Estimated by a model fitted to DFT

At the ML-HSE06 level, the nitrogen interstitial next to hafnium-site phosphorus in monoclinic hafnium oxide in No. 14 shows a binding energy Eb (positive if bound) for neutral defects of 3.38 eV.
At the estimated HSE06 level, indium-site strontium next to indium-site cadmium in bixbyite indium oxide in No. 206 (remark: shallow levels aren't counted) shows a charge-state transition level (+1/0) referenced to the VBM of 0.52 eV.
According to ML-HSE06, C on Zn's site next to a vacancy of Zn in wurtzite ZnO in P63mc has a binding energy Eb (positive if bound) for C_Zn[+2] + V_Zn[-2] ⇌ (C_Zn–V_Zn)[0] of 2.7 eV.
At the ML-predicted HSE06 level, zirconium-site niobium next to zirconium-site potassium in baddeleyite (zirconia) shows a binding energy Eb (positive if bound) for K_Zr[-3] + Nb_Zr[+1] ⇌ (K_Zr–Nb_Zr)[-2] of 0.89 eV.
According to ML-estimated HSE06, silicon-site yttrium next to silicon-site strontium in beta-silicon nitride (remark: shallow levels aren't counted) has a charge-state transition level (-2/-3) under the CBM of 2.84 eV.